Approximate values: calculated results with some random noise added.

For the complex formed by a Mg-for-Al substitution and a N-for-O substitution (MgAl–NO) in rhombohedral lanthanum aluminate (R3̄c) (remark: Mg_Al–N_O(0) is lower with its parts further apart), we find the approximate HSE06 hybrid DFT binding energy of the complex for neutral pair from neutral constituents (isolated defects minus complex) to be about 0.56 eV.
For the complex formed by a C-for-O substitution and a H interstitial defect (C_{O}–Hᵢ) in HZO (HfZrO₄) (Pc, ordered alloy phase), approximate HSE06 hybrid DFT gives the binding energy of the complex for neutral pair from neutral constituents (isolated defects minus complex) as 3.60 eV.
With approximate HSE06 hybrid DFT, the binding energy of the complex for neutral pair from neutral constituents (isolated defects minus complex) for the complex formed by an Al-for-Hf substitution and a Si-for-Hf substitution (AlHf–SiHf) in HZO (HfZrO₄) (Pc, ordered alloy phase) is 0.50 eV.
The approximate HSE06 hybrid DFT value of the binding energy of the complex for neutral pair from neutral constituents (isolated defects minus complex) for N on C's site next to a vacancy of C in 3C-SiC (F-43m) is 0.7 eV.
The binding energy of the complex for neutral pair from neutral constituents (isolated defects minus complex) obtained with approximate HSE06 hybrid DFT for the complex formed by As on a lattice site and an O interstitial defect (As_{Ge}–Oᵢ) in germanium (Ge) is -0.60 eV.
Applied to the complex formed by a Be-for-Al substitution and a vacancy on the As sublattice (BeAl–VAs) in aluminum arsenide (AlAs), approximate HSE06 hybrid DFT gives the binding energy of the complex for neutral pair from neutral constituents (isolated defects minus complex) as 2.02 eV.
The approximate HSE06 hybrid DFT prediction for the binding energy of the complex for neutral pair from neutral constituents (isolated defects minus complex) of the complex formed by a B-for-Ge substitution and an O interstitial defect (B_{Ge}–Oᵢ) in zinc blende GeSi (ordered alloy phase) is about 0.29 eV.
For the complex formed by a Cl-for-O substitution and a Si-for-Ga substitution (ClO–SiGa) in β-gallium oxide, the binding energy of the complex for neutral pair from neutral constituents (isolated defects minus complex) at the approximate HSE06 hybrid DFT level of theory is -1.35 eV.
The approximate HSE06 hybrid DFT prediction for the binding energy of the complex for neutral pair from neutral constituents (isolated defects minus complex) of the complex formed by an Al-for-Zn substitution and a H interstitial defect (Al_{Zn}–Hᵢ) in zinc oxide (ZnO) is -0.24 eV.
